Neural-network predictions for known or invented materials.

crystal, space group, system, method, remark, ε(+1/0) − E_v [eV]
As10 B4 Ga21 P15, "P6₃mc, no. 186", germanium replacing phosphorus (Ge_P), ML-r2SCAN+rVV10 with HSE06 band edges, further charges may be stable, 0.0
lutetium orthovanadate (LuVO₄), "Cmcm, no. 63", native oxygen interstitial (Oᵢ), ML-HSE06, further charges may be stable, 1.6
barium magnesium fluoride (BaMgF₄), "Cmc2₁, no. 36", indium replacing magnesium (In_Mg), ML-r2SCAN with HSE06 band edges, further charges may be stable, 6.9
lead monoxide (PbO), "P4/nmm, no. 129", lanthanum replacing lead (La_Pb), ML-r2SCAN+rVV10 with HSE06 band edges, further charges may be stable, 1.9
Ca1 Si1 Te3, "P3̄1m, no. 162", calcium vacancy (V_Ca), ML-r2SCAN+rVV10 with HSE06 band edges, further charges may be stable, 0.3
zinc blende ZnO, -, chlorine replacing oxygen (Cl_O), ML-HSE06, further charges may be stable, 2.4
Ag1 Cu2 P1 Se4, "I4̄2m, no. 121", tungsten replacing copper (W_Cu), ML-r2SCAN with HSE06 band edges, further charges may be stable, 0.8
C₉H₉ClN₂O₂, "P1̄, no. 2", barium replacing hydrogen (Ba_H), ML-HSE06, further charges may be stable, 2.3
Ba4 Cu2 O7, "P2₁/c, no. 14", copper-on-barium antisite defect (Cu_Ba), ML-HSE06, further charges may be stable, 0.4
AlN, F-43m, Mn on Al's site, ML-DD-RSH-CAM, further charges may be stable, 1.6
TiO2, Pbca, interstitial Li, ML-HSE06, further charges may be stable, 3.8
Fr1 Gd1 Li2 O3, "Pmmn, no. 59", native lithium interstitial (Liᵢ), ML-HSE06, further charges may be stable, 4.6
Cu2ZnSiSe4, Pmn21, P on Si's site, ML-r2SCAN with HSE06 band edges, further charges may be stable, 0.9
K2HfGeO5, P4/nmm, N on O's site, ML-HSE06, further charges may be stable, 0.9
cadmium(II) sulfide (CdS), "Fm3̄m, no. 225", hydrogen interstitial (Hᵢ), ML-r2SCAN with HSE06 band edges, further charges may be stable, 1.2
tungsten sulfoselenide (WSeS), "P6̄m2, no. 187", tantalum replacing tungsten (Ta_W), ML-r2SCAN+rVV10 with HSE06 band edges, further charges may be stable, 0.0